Predictions of a model fitted to DFT for possibly hypothetical materials (not calculations).

C2/c Y2SiO5(11-1) on Fd-3m C(110) was studied in ML-r²SCAN+rVV10 with HSE06 band edges, where its valence offset (film less substrate) equals -1.83 eV.
a D03 LaMg3(100)/orthorhombic GdAlO3(001) stack was studied in ML-r²SCAN+rVV10 (remark: this method failed a lab check), where its work of separation equals 1.60 J/m².
RbBiNb4O12 [R3] was studied in ML-HSE06, where its predicted band gap equals 4.15 eV.
Within ML-r²SCAN with HSE06's shift, amorphous ZrKSiOxNy (Zr:K:Si = 40:30:30, O:N = 84:16) (remark: a learned potential made the glass; this method failed a lab check) is found to have a predicted Tauc gap of 4.20 eV.
Within ML-r²SCAN+rVV10, Sr3Al2P4 [#15] (remark: without LO-TO splitting) is found to have a highest zone-center phonon of 423 cm⁻¹.
AlB3H4Se6S2 [#25] was studied in ML-r2SCAN, where its formation energy equals -0.36 eV per atom.
Within ML-r²SCAN+D4, Hf3InTe6As4 [#46] is found to have a predicted band gap of 0.00 eV.
Ta2NbB2 [#176] was studied in ML-r2SCAN, where its bulk modulus equals 265 GPa.